ML-BEEF-vdW, on RPBE's structures predicts that the (100) surface of Al4Ga4Co3Ge (Pm) has an E_ads(S) from BEEF-vdW of -1.5 eV.